Estimated by a model fitted to DFT

When Nb at a Hf site paired with Sc replacing a Hf atom in ferroelectric orthorhombic HfO2 is calculated with surrogate HSE06 (remark: shallow levels aren't counted), the transition level below conduction band (0/-1) is 2.08 eV. When Ti on Si's site next to interstitial K in 4H-SiC is calculated with estimated HSE06, the binding energy (positive if they attract) (Fermi level at the valence band's top) is 0.39 eV. When the Pd_Si-Se_Si pair in diamond cubic Si [Fd-3m] is calculated with estimated HSE06, the binding energy (positive if they attract) (Pd_Si(-1) + Se_Si(+1) → Pd_Si–Se_Si(0)) is 1.48 eV. When B on Al's site next to Si on Al's site in α-Al2O3 [R-3c] is calculated with ML-HSE06, the binding energy (positive if they attract) (B_Al(-2) + Si_Al(-1) → B_Al–Si_Al(-3)) is 1.27 eV.